compound & functional & remark & Young's modulus [GPa] \\
\hline
As28Ge44S28 glass & ML-r2SCAN+rVV10 & a learned potential made the glass & 44.3 \\
Al35S7Se31Te27 glass & ML-r2SCAN+rVV10 & a learned potential made the glass & 30.0 \\
Hf0.64La0.2Si0.16OxNy glass (N/(N+O) = 0.2) & ML-r2SCAN+rVV10 & a learned potential made the glass & 123 \\
Ge46Se28Te26 glass & ML-r2SCAN+rVV10 & a learned potential made the glass & 27.1 \\
non-crystalline Fe29Sc63Zn8 & ML-r²SCAN & a learned potential made the glass; the modulus is about 15% above a fully relaxed glass's & 58 \\
In0.54Sn0.24Zn0.22O1.51 glass & ML-r2SCAN+rVV10 & a learned potential made the glass & 111 \\
amorphous W80Cu20 & ML-r²SCAN & a learned potential made the glass; the modulus is about 15% above a fully relaxed glass's & 201 \\
Si0.59Al0.41OxNy glass (N/(N+O) = 0.11) & ML-r2SCAN+rVV10 & a learned potential made the glass & 106 \\
amorphous Sb56Si20S24 & ML-r2SCAN+rVV10 & a learned potential made the glass & 31.0 \\
amorphous Ge26As3Te71 & ML-r2SCAN+rVV10 & a learned potential made the glass & 20.3 \\
Hf0.91Ti0.09O2 glass & ML-r2SCAN+rVV10 & a learned potential made the glass & 149 \\
non-crystalline Ni71Si24Zr5 & ML-r²SCAN & a learned potential made the glass; the modulus is about 15% above a fully relaxed glass's & 132 \\
Hf0.6Ti0.3La0.07Si0.03O1.965 glass & ML-r2SCAN+rVV10 & a learned potential made the glass & 132 \\
non-crystalline Ni64Si4Ti21Zr11 & ML-r²SCAN & a learned potential made the glass; the modulus is about 15% above a fully relaxed glass's & 120 \\
Al0.63Y0.37OxNy glass (N/(N+O) = 0.3) & ML-r2SCAN+rVV10 & a learned potential made the glass & 138 \\
amorphous Si54N27C19 at 2.502 g/cm³ & ML-r2SCAN+rVV10 & a learned potential made the glass & 183 \\
Si0.64Ta0.36OxNy glass (N/(N+O) = 0.35) & ML-r2SCAN+rVV10 & a learned potential made the glass & 116 \\
amorphous Hf56N26Al18 & ML-r²SCAN & a learned potential made the glass; the modulus is about 15% above a fully relaxed glass's & 159 \\
amorphous Ti91Y9 oxide & ML-r2SCAN+rVV10 & a learned potential made the glass & 125 \\
amorphous Ni58Ti19Al23 & ML-r²SCAN & a learned potential made the glass; the modulus is about 15% above a fully relaxed glass's & 129 \\
Al0.66Zn0.17Ba0.17O1.33 glass & ML-r2SCAN+rVV10 & a learned potential made the glass & 92 \\
Ti0.47Ge0.4Si0.13O2 glass & ML-r2SCAN+rVV10 & a learned potential made the glass & 72 \\
non-crystalline B22Fe71Mn7 & ML-r²SCAN & a learned potential made the glass; the modulus is about 15% above a fully relaxed glass's & 178 \\
Ti0.56Bi0.28Ta0.16O1.94 glass & ML-r2SCAN+rVV10 & a learned potential made the glass & 91 \\